Predictions of a model fitted to DFT for possibly hypothetical materials

With ML-DFT-r2SCAN, we obtain for Cd₃ClNa₄O₁₂V₃ in P-43n (remark: without LO-TO splitting) a highest phonon wavenumber at q = 0 (without LO–TO splitting) of 911 cm-1.
With ML-DFT-r2SCAN, we obtain for CaO₃Zr in P4mm (remark: without LO-TO splitting) a highest phonon wavenumber at q = 0 (without LO–TO splitting) of 670 cm-1.
With ML-r²SCAN+rVV10, we obtain for LiAlTeSe in Pna21 (remark: without LO-TO splitting) a highest phonon wavenumber at q = 0 (without LO–TO splitting) of 393 cm-1.
With ML-DFT-r2SCAN, we obtain for Ag₂Ca₂O₅Si in C2/m (remark: without LO-TO splitting) a highest phonon wavenumber at q = 0 (without LO–TO splitting) of 931 cm-1.
Calculations on BaP₂Zn₂ in P-3m1 with ML-DFT-r2SCAN (remark: without LO-TO splitting) yield a highest phonon wavenumber at q = 0 (without LO–TO splitting) of 278 cm-1.
Calculations on AgBaLaO₂ in Cmcm with ML-DFT-r2SCAN (remark: without LO-TO splitting) yield a highest phonon wavenumber at q = 0 (without LO–TO splitting) of 447 cm-1.
With ML-DFT-r2SCAN, we obtain for As₂V in C2/m (remark: without LO-TO splitting) a highest phonon wavenumber at q = 0 (without LO–TO splitting) of 334 cm-1.
With ML-DFT-r2SCAN, we obtain for H₃HfLaO₅ in Cc (remark: without LO-TO splitting) a highest phonon wavenumber at q = 0 (without LO–TO splitting) of 3580 cm-1.
With ML-DFT-r2SCAN, we obtain for Ba4Sr2In3Cu3S12 in P-31c (remark: without LO-TO splitting) a highest phonon wavenumber at q = 0 (without LO–TO splitting) of 346 cm-1.
With ML-r²SCAN+U, we obtain for Pr2MgFeO6 in C2/m (remark: without LO-TO splitting) a highest phonon wavenumber at q = 0 (without LO–TO splitting) of 690 cm-1.
With ML-r²SCAN+rVV10, we obtain for La₃S₆Sb in R-3 (remark: without LO-TO splitting) a highest phonon wavenumber at q = 0 (without LO–TO splitting) of 304 cm-1.
Calculations on As₃Hf₂O₁₂Rb in R-3c with ML-DFT-r2SCAN (remark: without LO-TO splitting) yield a highest phonon wavenumber at q = 0 (without LO–TO splitting) of 1024 cm-1.
With ML-DFT-r2SCAN, we obtain for Be₄P₄Si in P-42m (remark: without LO-TO splitting) a highest phonon wavenumber at q = 0 (without LO–TO splitting) of 631 cm-1.
Calculations on Ba₃Fe₉In₄Pt₃Sn₁₄ in Pmmm with ML-DFT-r2SCAN (remark: without LO-TO splitting) yield a highest phonon wavenumber at q = 0 (without LO–TO splitting) of 249 cm-1.
Calculations on Cu3CdO4 in Pm-3m with ML-r²SCANh (remark: without LO-TO splitting) yield a highest phonon wavenumber at q = 0 (without LO–TO splitting) of 539 cm-1.
Calculations on Br₁₂Cr₉Nb₂Th in Pm-3 with ML-r²SCANh (remark: without LO-TO splitting) yield a highest phonon wavenumber at q = 0 (without LO–TO splitting) of 318 cm-1.